Compound & Symmetry & Functional & Remark & Result \\
\hline
CaBiO$_3$ & P-1, no. 2 & ML-r2SCAN+U & - & vibrational contribution to the free energy at 200 K 37.7 meV atom⁻¹ \\
K(110) on ZnWO4(010) (wolframite structure) & - & ML-r2SCAN+rVV10 & this method failed a lab check & W$_{ad}$ (capped at 2γ_metal) 0.282 J m⁻² \\
C$_{10}$H$_{10}$Cl$_2$N$_2$Ge & P-1, no. 2 & ML-HSE06 & - & predicted minimum direct band gap 3.03 eV \\
In$_2$RuCaGe & P4/mmm, no. 123 & ML-r2SCAN & - & reflectance R(λ$_{dip}$) 43.2 % \\
olivine-type Ca$_2$GeO$_4$(0 1 0) surface & - & ML-r2SCAN & - & predicted E$_g$(surface) 3.56 eV \\
NbY$_3$O$_7$ & P1, no. 1 & ML-r2SCAN & - & cohesive energy 7.15 eV/atom \\
TaYO$_4$ & P2/c, no. 13 & ML-r2SCAN & - & frequency of the highest polar LO mode 838 cm-1 \\
RhCuCa$_2$O$_5$ & Cmc2$_1$, no. 36 & ML-r2SCAN & - & bulk modulus B 104 GPa \\
ScZnInS3 & Pnma & ML-r2SCAN + spin-orbit coupling & - & spin-splitting parameter α of the valence band 0.0000 eV Å \\
In$_2$ZnAg$_3$ & C2/c, no. 15 & ML-r2SCAN & - & Young's modulus E 64 GPa \\
AlZn$_4$Pt$_5$ & P4/mmm, no. 123 & ML-r2SCAN & - & ε″ (interband, 1.5 eV) 13.9 \\
TiTlRbO$_3$ & C2/m, no. 12 & ML-r2SCAN & - & electron effective mass m$_n$* (density of states) 2.10 m₀ \\
NiLa$_2$Ca$_{11}$Ge$_7$ & C2/m, no. 12 & ML-r2SCAN & - & volume-normalized absorption cross section of a small nanosphere in water (700–1350 nm) 4.05 μm²/μm³ \\
Sc$_2$Se$_2$S & Cmc2$_1$, no. 36 & ML-r2SCAN+rVV10 and r2SCAN & - & maximum effective transverse piezoelectric coefficient e$_{31}$,f 0.349 C m⁻² \\
Fe$_6$CaBaP$_6$O$_{26}$ & P2$_1$/m, no. 11 & ML-r2SCAN+U & - & A^U 0.36 \\
YBiK2O2Se2 & P4mm & ML-r2SCAN & - & hydrostatic piezoelectric strain coefficient (magnitude) 5.60 pC/N \\
Ga$_2$CdBr$_8$ & C2/m, no. 12 & ML-r2SCAN+rVV10 & - & vibrational contribution to the free energy at 200 K -19.1 meV atom⁻¹ \\
Fe$_2$S$_3$ & Imm2, no. 44 & ML-r2SCAN & - & maximum atomic magnetic moment μ$_{max}$ 3.32 μ_B \\
Mg$_2$AgF$_5$ & Cmcm, no. 63 & ML-r2SCAN & - & maximum phonon frequency 589 cm-1 \\
Cu$_4$Pd$_3$Ni & P4/mmm, no. 123 & ML-r2SCAN & - & L* (CIELAB colour) 82.7 \\
PtRuYCa & Amm2, no. 38 & ML-r2SCAN & - & ε″ (interband, 0.75 eV) 35.2 \\
Al$_3$IrRuNiZr$_3$ & P-6, no. 174 & ML-r2SCAN & - & width of the energy range where the principal components of Re ε differ in sign 0.000 eV \\
SrAs$_2$O$_6$ & P-3, no. 147 & ML-r2SCAN & - & splitting between the lowest and second-lowest conduction bands 2.27 eV \\
PdTi$_3$O$_8$ & R-3m, no. 166 & ML-r2SCAN+U+rVV10 & - & vibrational contribution to the free energy at 100 K 72.5 meV atom⁻¹ \\
YCuNiN & Cmmm & ML-r2SCAN & - & plasma frequency along the direction where it is highest 4.91 eV \\
Pt$_3$Mg$_2$Ge & P-3m1, no. 164 & ML-r2SCAN & - & volume-normalized absorption cross section of a small nanosphere in water (400–700 nm) 22.8 μm²/μm³ \\
Sn$_3$AuLa$_4$ & P4/mmm, no. 123 & ML-r2SCAN & - & ε″ (interband, 3 eV) 10.8 \\
Ni6Ir2Zn & P4/nmm & ML-r2SCAN & - & interconnect figure of merit ρλ 9.2 ×10⁻¹⁶ Ω m² \\
BaCa2Ru4Si4 & I4mm & ML-r2SCAN & - & (ρλ)_max (worst transport axis) 70 ×10⁻¹⁶ Ω m² \\
AgNi$_2$Ta & P4/mmm, no. 123 & ML-r2SCAN & - & bulk modulus B 176 GPa \\
Np3LiRb2O12 & R-3m, no. 166 & ML-r2SCAN + spin-orbit coupling & - & spin-splitting parameter α of the valence band 0.0000 eV Å \\
MnZn3Mo2Pt18 & P4/nmm & ML-r2SCAN & - & interconnect figure of merit ρλ 14.8 ×10⁻¹⁶ Ω m² \\